## Sc2TeS2 in Immm, Te vacancy
ML-hybrid DFT (HSE06) results
remark: further charges may be stable
(+/0) level relative to the valence band maximum: 1.66 eV

## YMo2SbO9 in C2/c, monoclinic, H_i
ML-hybrid DFT (HSE06) results
remark: further charges may be stable
(+/0) level relative to the valence band maximum: 2.77 eV

## KTcO4 in I41/a, F on O's site
ML-r2SCAN with HSE06 band edges results
remark: further charges may be stable
(+/0) level relative to the valence band maximum: 2.95 eV

## luzonite-type InGa3N4, Ho_In
ML-r2SCAN with HSE06 band edges results
remark: further charges may be stable; 4f levels left out
(+/0) level relative to the valence band maximum: 0.01 eV

## GdSc3O6 in Ia-3, cubic, Va_Gd
ML-r2SCAN with HSE06 band edges results
remark: further charges may be stable
(+/0) level relative to the valence band maximum: 0.99 eV

## BaS3 in P-42_1m, tetragonal, O_S
ML-hybrid DFT (HSE06) results
remark: further charges may be stable
(+/0) level relative to the valence band maximum: 0.43 eV

## BeV2O6 in P-1, triclinic, Va_Be
ML-r2SCAN with HSE06 band edges results
remark: further charges may be stable
(+/0) level relative to the valence band maximum: 1.35 eV

## SrSc2O4 in Cmcm, orthorhombic, F_O
ML-hybrid DFT (HSE06) results
remark: further charges may be stable
(+/0) level relative to the valence band maximum: 4.50 eV

## ZrHfO4 in P2/c, monoclinic, Va_O
ML-DD-RSH-CAM results
remark: further charges may be stable
(+/0) level relative to the valence band maximum: 4.96 eV

## Ba3SiS in Pnma, orthorhombic, Pd_Si
ML-hybrid DFT (HSE06) results
remark: further charges may be stable
(+/0) level relative to the valence band maximum: 0.41 eV

## AlTaO4 in C2/m, W on Ta's site
ML-hybrid DFT (HSE06) results
remark: further charges may be stable
(+/0) level relative to the valence band maximum: 3.88 eV

## Li2TaNbO6 in R3, rhombohedral, Va_O
ML-r2SCAN with HSE06 band edges results
remark: further charges may be stable
(+/0) level relative to the valence band maximum: 4.46 eV

## ZnIn2TeSe3 in P1, triclinic, substitutional vanadium impurity at the In site
ML-r2SCAN+rVV10 with HSE06 band edges results
remark: further charges may be stable
(+/0) level relative to the valence band maximum: 0.31 eV

## NaPbF5 in C2/c, interstitial F
ML-hybrid DFT (HSE06) results
remark: further charges may be stable
(+/0) level relative to the valence band maximum: 1.49 eV

## HgIn4P4S in R3m, rhombohedral, Sn_In
ML-r2SCAN+rVV10 with HSE06 band edges results
remark: further charges may be stable
(+/0) level relative to the valence band maximum: 1.14 eV

## BaLa2S4 in Cmcm, S vacancy
ML-hybrid DFT (HSE06) results
remark: further charges may be stable
(+/0) level relative to the valence band maximum: 2.43 eV

## TlPbO(AsO4) in C2/c, monoclinic, Va_Tl
ML-r2SCAN with HSE06 band edges results
remark: further charges may be stable
(+/0) level relative to the valence band maximum: 0.89 eV

## Cd2OS in I-42d, Cd on S's site
ML-hybrid DFT (HSE06) results
remark: further charges may be stable
(+/0) level relative to the valence band maximum: 1.26 eV

## InScAlSb3 in Imm2, orthorhombic, Si_Al
ML-hybrid DFT (HSE06) results
remark: further charges may be stable
(+/0) level relative to the valence band maximum: 0.74 eV

## YCuSe2 in C2/m, Ni on Cu's site
ML-r2SCAN with HSE06 band edges results
remark: further charges may be stable
(+/0) level relative to the valence band maximum: 0.41 eV

## LiAuF4 in C2/c, monoclinic, Se_F
ML-r2SCAN with HSE06 band edges results
remark: further charges may be stable
(+/0) level relative to the valence band maximum: 2.00 eV

## IrPS in P213, N on S's site
ML-DD-RSH-CAM results
remark: further charges may be stable
(+/0) level relative to the valence band maximum: 0.33 eV

## Zn2WO4 in C2/c, monoclinic, Cl_O
ML-r2SCAN with HSE06 band edges results
remark: further charges may be stable
(+/0) level relative to the valence band maximum: 0.72 eV

## AgCuZnSnTe4 in I-4, tetragonal, Mn_Cu
ML-hybrid DFT (HSE06) results
remark: further charges may be stable
(+/0) level relative to the valence band maximum: 0.43 eV